formula, symmetry, theory, remark, result
amorphous In70Si24Ge6 oxide, -, ML-r2SCAN meta-GGA, a learned potential made the glass, static dielectric constant 12.5
CrSiTeO8, P2_1/c, ML-r²SCAN+rVV10, -, shear modulus 32.9 GPa
Li5La5Si3Sb3, P2/m, ML-r2SCAN meta-GGA, -, shear modulus 37.4 GPa
film of TeO2(100) on tetragonal BaTiO3(100), -, ML-r²SCAN+rVV10, this method failed a lab check, work of separation 0.92 J/m²